HgMn6Te4(-111) [P-1] by ML-r2SCAN+rVV10 → specific surface energy 0.4 J m-2
C-doped Ni at 400 K by ML-r2SCAN → free energy of solute segregation to grain boundaries -0.8 eV
SnSiSe glass (atomic ratio Sn:Si:Se = 21:17:62) by ML-r2SCAN+rVV10 (remark: a learned potential made the glass) → elastic modulus (E) 17 GPa
Ni5PdAl2 [I4/mmm] by ML-r2SCAN → plasma energy ħω_p 3.8 eV
SrRuH8 [I41/acd] by ML-HSEsol → estimated E_gap 4.4 eV
Ag2CoRhS4 [I-42m], Ag migration by the vacancy mechanism, charge: 1, path: the easiest by ML-r2SCAN on a learned potential's paths → migration barrier 0.4 eV
pentatitanium trisilicide/AlGaN2(000-1) interface by ML-r2SCAN with HSE06 band edges (remark: this method failed a lab check) → E_c − E_F at the interface 1.6 eV
CuSc2TeO6 [R-3] by ML-r2SCAN+rVV10 → estimated E_gap 0.1 eV
Ca5Sb2As2(001) [Cmce], from the bulk band edges by ML-HSE06 → IP 3.0 eV
NaLiGd2TiAl2O9 [P-3m1] by ML-r2SCAN → high-frequency dielectric constant 3.9
palladium(111) bonded to titanium monosilicide (210) (FeB structure) by ML-r2SCAN+rVV10 (remark: this method failed a lab check) → interface separation energy 4.3 J m-2
F-43m gallium arsenide (100) on top of F-43m boron nitride (110) by ML-r2SCAN+rVV10 (remark: this method failed a lab check) → work of separation per unit area 0.5 J m-2
Cu2MnSiTe4 [I-42m], Te vacancy defect, growth conditions most conducive to defect formation by ML-r2SCAN+rVV10 with HSE06 band edges (remark: further charges may be stable) → defect formation energy at mid-gap 2.4 eV
AuTc electrode on amorphous silica by ML-r2SCAN (remark: a learned potential made the glass) → unrelaxed W_sep 0.1 J m-2
Tl2Ti2Te(11-20) [R-3m] by ML-r2SCAN+rVV10 → work function 4.0 eV
amorphous Si23S65Se6Te6 by ML-r2SCAN+rVV10 (remark: a learned potential made the glass) → per-atom formation energy -0.4 eV/atom